Estimated by a model fitted to DFT

surrogate r²SCAN+rVV10 run on FePt(001) grown on CaMoO4(001) (remark: this method failed a lab check: work of separation) finished: work of separation per unit area = 1.65 J/m^2
surrogate r²SCAN+rVV10 run on ThP(100) grown on MnBi(10-10) finished: work of separation per unit area = 0.98 J/m^2
surrogate r²SCAN+rVV10 run on CuPd(110)/BaF2(110) stack (remark: this method failed a lab check: a work of adhesion's change between two substrates) finished: interface separation energy = 0.49 J/m^2
surrogate r²SCAN+rVV10 run on HoHg(110) grown on cubic HfO2(111) (remark: this method failed a lab check: work of separation) finished: work of separation per unit area = 1.53 J/m^2
surrogate r²SCAN+rVV10 run on Sn(100) grown on Ti(10-10) finished: work of separation per unit area = 3.14 J/m^2
surrogate r²SCAN+rVV10 run on TbZn(110) grown on TiGe2(010) finished: work of separation per unit area = 2.29 J/m^2
surrogate r²SCAN+rVV10 run on V2AlC(10-10) grown on AgInS2(101) (remark: this method failed a lab check: work of separation) finished: work of separation per unit area = 1.38 J/m^2
surrogate r²SCAN+rVV10 run on NbAu2(11-20) grown on TaNi3(010) finished: work of separation per unit area = 4.25 J/m^2
surrogate r²SCAN+rVV10 run on Ag2GeO3(010) grown on trigonal SiO2(10-10) finished: work of separation per unit area = 2.3 J/m^2
surrogate r²SCAN+rVV10 run on R-3m TlSbTe2(10-14) on Pa-3 MgSe2(100) finished: work of separation per unit area = 0.65 J/m^2
surrogate r²SCAN+rVV10 run on SrTiO3(110) grown on BaSiN2(010) finished: work of separation per unit area = 0.6 J/m^2
surrogate r²SCAN+rVV10 run on Cu(001)/MoO2(100) stack (remark: this method has passed no lab check, and failed one on pairs that react) finished: interface separation energy = 1.59 J/m^2
surrogate r²SCAN+rVV10 run on W2C(010) grown on ScNbO4(010) (remark: this method failed a lab check: work of separation) finished: work of separation per unit area = 2.78 J/m^2
surrogate r²SCAN+rVV10 run on Ni3Ge(111) grown on Ca2Ge(100) (remark: this method failed a lab check: work of separation) finished: work of separation per unit area = 1.46 J/m^2
surrogate r²SCAN+rVV10 run on I-42d CuPN2(110) on P-3m1 ZrS2(0001) finished: work of separation per unit area = 0.55 J/m^2
surrogate r²SCAN+rVV10 run on TiRe(100) grown on VTc(111) finished: work of separation per unit area = 6.07 J/m^2
surrogate r²SCAN+rVV10 run on In(001) grown on CuInS2(101) (remark: this method failed a lab check: work of separation) finished: work of separation per unit area = 0.95 J/m^2
surrogate r²SCAN+rVV10 run on Fd-3m Ge(110) on P-3m1 HfS2(0001) finished: work of separation per unit area = 0.28 J/m^2
surrogate r²SCAN+rVV10 run on Ni(001)/Ta3N5(110) stack (remark: this method failed its lab check) finished: interface separation energy = 2.48 J/m^2
surrogate r²SCAN+rVV10 run on Pm-3n Mo3Si(110) on I41/amd Sn(110) finished: work of separation per unit area = 3.57 J/m^2
surrogate r²SCAN+rVV10 run on RuB2(001) grown on Cu2ZnGeSe4(101) (remark: this method failed a lab check: work of separation) finished: work of separation per unit area = 2.05 J/m^2
surrogate r²SCAN+rVV10 run on I-4 Ni3P(110) on Pm-3m TiRu(100) finished: work of separation per unit area = 4.55 J/m^2
surrogate r²SCAN+rVV10 run on LaCu2(10-11) grown on YbSi2(10-11) finished: work of separation per unit area = 2.01 J/m^2
surrogate r²SCAN+rVV10 run on NbP(001) grown on Rb2TeCl6(100) (remark: this method failed a lab check: work of separation) finished: work of separation per unit area = 0.67 J/m^2
surrogate r²SCAN+rVV10 run on Al(100) grown on BaMg2Sb2(10-11) (remark: this method failed a lab check: work of separation) finished: work of separation per unit area = 0.7 J/m^2
surrogate r²SCAN+rVV10 run on PaAs2(001) grown on RbTmS2(10-11) (remark: this method failed a lab check: work of separation) finished: work of separation per unit area = 0.54 J/m^2
surrogate r²SCAN+rVV10 run on Nb(110)/TiC(110) stack (remark: this method has passed no lab check, and failed one on pairs that react) finished: interface separation energy = 4.99 J/m^2
surrogate r²SCAN+rVV10 run on ZrGe(001) grown on Ag3PSe4(010) (remark: this method failed a lab check: work of separation) finished: work of separation per unit area = 1.54 J/m^2
surrogate r²SCAN+rVV10 run on MgCu2(111) grown on Sc3InN(110) finished: work of separation per unit area = 2.49 J/m^2
surrogate r²SCAN+rVV10 run on Ru2B3(10-12) grown on Al(100) finished: work of separation per unit area = 3.87 J/m^2
surrogate r²SCAN+rVV10 run on TaB(111) grown on RbLuO2(10-14) (remark: this method failed a lab check: work of separation) finished: work of separation per unit area = 1.2 J/m^2
surrogate r²SCAN+rVV10 run on RuAl2(001) grown on SrSi6N8(010) finished: work of separation per unit area = 2.32 J/m^2